Machine-learning estimates, not calculations

formula & method & remark & work of separation [J/m²] \\
\hline
Fm-3m ZrN(100)/Fd-3m Pd$_{13}$Te$_3$(100) stack & estimated r2SCAN+rVV10 & - & 3.01 \\
Pbcn FeAl3Si2(110) on P6/mmm NbB2(10-11) & estimated r2SCAN+rVV10 & - & 2.72 \\
I4$_1$/amd Zr$_9$S$_2$(001)/I4/mmm HfH$_2$(112) stack & estimated r2SCAN+rVV10 & - & 2.84 \\
film of Fe(110) on Sr$_2$TiO$_4$(001) (K2NiF4 structure) & estimated r2SCAN+rVV10 & this method failed a lab check: a work of adhesion's change between two substrates & 1.12 \\
Fm-3m Ag(110)/Fm-3m SnTe(111) stack & estimated r2SCAN+rVV10 & this method failed a lab check: work of separation & 0.99 \\
P6/mmm YbSi$_2$(11-20)/I4/mmm Hf$_3$Te$_2$(001) stack & estimated r2SCAN+rVV10 & - & 0.57 \\
Pm-3m Ba$_3$SnO(100)/Pnma TiSi(001) stack & estimated r2SCAN+rVV10 & - & 1.49 \\
P4/mmm PdHg(110)/P-3m1 Er$_2$O$_2$Se(0001) stack & estimated r2SCAN+rVV10 & this method failed a lab check: work of separation & 0.73 \\
Cu3Au(111) on HfSi2(111) (C49 structure) & estimated r2SCAN+rVV10 & this method has passed no lab check, and failed one on pairs that react & 2.67 \\
P42/mnm CrO2(110) on Imma Zn2SnO4(100) [spinel (110)] & estimated r2SCAN+rVV10 & this method failed a lab check: work of separation & 1.68 \\
R-3m HgIn(01-12) on R-3 NaBiO3(0001) & estimated r2SCAN+rVV10 & this method failed a lab check: work of separation & 1.26 \\
film of Pb(111) on TiO$_2$(100) (rutile structure) & estimated r2SCAN+rVV10 & this method failed a lab check: a work of adhesion's change between two substrates & 0.47 \\
R-3m Y2C(0001) on Cmcm BaPdS2(110) & estimated r2SCAN+rVV10 & this method failed a lab check: work of separation & 2.94 \\
P21/c MoO2(10-1) on R-3m Al4C3(0001) & estimated r2SCAN+rVV10 & this method failed a lab check: work of separation & 1.18 \\
Fd-3m MgSc$_2$S$_4$(110)/I4$_1$/amd TiO$_2$(101) stack & estimated r2SCAN+rVV10 & - & 0.8 \\
Fddd TiSi$_2$(010)/P6$_3$/mmc V$_2$AlC(0001) stack & estimated r2SCAN+rVV10 & - & 4.92 \\
R-3 Ba$_2$BiSbO$_6$(01-12)/Pnma CaSnO$_3$(010) stack & estimated r2SCAN+rVV10 & - & 1.07 \\
P6/mmm LaCu$_2$(10-11)/Pm-3m RuAl(110) stack & estimated r2SCAN+rVV10 & - & 3.05 \\
Pmmn CuTe(001)/P-6m2 ZrTe(10-11) stack & estimated r2SCAN+rVV10 & - & 1.27 \\
film of Pb(001) on Sr$_2$TiO$_4$(001) (K2NiF4 structure) & estimated r2SCAN+rVV10 & this method failed a lab check: a work of adhesion's change between two substrates & 0.45 \\
Pnnm NiSb$_2$(010)/P4$_2$/m PdS(101) stack & estimated r2SCAN+rVV10 & this method failed a lab check: work of separation & 1.28 \\
Fm-3m Pd(111) on Cmcm SrSn(001) & estimated r2SCAN+rVV10 & - & 2.56 \\
P4/nmm TaMoN(001)/Fm-3m HgPo(110) stack & estimated r2SCAN+rVV10 & - & 1.35 \\
Pm-3m TiRe(110) on C2/c Pd5B2(201) & estimated r2SCAN+rVV10 & - & 4.53 \\
I4/mmm VNi3(001) on Pnma ZrGe(001) & estimated r2SCAN+rVV10 & - & 3.41 \\
Fm-3m ScSe(100)/I4/mcm Ir$_3$Si(101) stack & estimated r2SCAN+rVV10 & - & 2.86 \\
P4$_2$/mnm RuO$_2$(110)/Pm-3m SmRh(100) stack & estimated r2SCAN+rVV10 & - & 4.53 \\
P6/mmm AlB$_2$(0001)/I4$_1$/a CaWO$_4$(001) stack & estimated r2SCAN+rVV10 & this method failed a lab check: work of separation & 0.99 \\
P6$_3$/mmc ZrNi$_3$(10-10)/R-3m As(0001) stack & estimated r2SCAN+rVV10 & - & 2.13 \\
Fm-3m Li$_2$Te(110)/Fm-3m SrO(100) stack & estimated r2SCAN+rVV10 & - & 0.48 \\
Fm-3m Au(111)/P-3m1 Pr$_2$O$_3$(01-11) stack & estimated r2SCAN+rVV10 & this method failed a lab check: work of separation & 1.12 \\
Im-3m Fe(110)/P-6m2 MoP(10-11) stack & estimated r2SCAN+rVV10 & - & 4.14 \\